Neural-network predictions (not first-principles results).

| Crystal | Symmetry | Functional | Density [g/cm³] |
|---|---|---|---|
| Ag3ZnCu2 | Pmmn | ML-r2SCAN meta-GGA | 9.7 |
| Sc2AsSe | R-3m, rhombohedral | ML-r2SCAN meta-GGA | 4.92 |
| AlGa6Fe4Pd5Pt | Cmcm, orthorhombic | ML-r2SCAN meta-GGA | 9.8 |
| Sr4Sc14S45Cl15 | Pbam, orthorhombic | ML-r2SCAN meta-GGA | 2.70 |
| Y5Al2Se2 | Cmce | ML-r2SCAN+rVV10 | 4.86 |
| Pd5MgSb | P4/mmm | ML-r2SCAN meta-GGA | 9.6 |
| Y4GaSbTe2 | P2/m, monoclinic | ML-r2SCAN+rVV10 | 5.81 |
| Ca4AlAgPd2 | C2/c, monoclinic | ML-r2SCAN+rVV10 | 4.18 |